Estimates, from a fitted model

# ML-estimated bandgap [electron volts]; ML-estimated Debye characteristic temperature [kelvins]; ML-estimated thermal conductivity [W/(m K)]
Sr3Eu2ZrSeS6 = 1.6, 264, 1.1
As0.4P0.6 = 0.21, 266, 12
Cs0.92K0.08BaAsS4 = 2.9, 170, 0.8
CsBCF6 = 8.5, 174, 1.2
VNi0.1O1.9 = 0.63, 577, 3.2
Sn2BiTe2I3 = 1.0, 129, 0.42
scandium bromide (ScBr3) = 4.0, 165, 1.7
Ba1.3Eu0.001Cl0.699I = 2.0, 146, 1.6